Surrogate-model predictions for real and hypothetical materials (not first-principles results)

At the ML-r²SCAN+U and HSE06 level, rhombohedral Co5Sr6O15 (space group R32) shows a total (electronic + ionic) dielectric constant of 15.8.